SrLaMgTaO6 (P21), (102) surface by ML-r2SCAN+U => surface energy 1.45 J/m2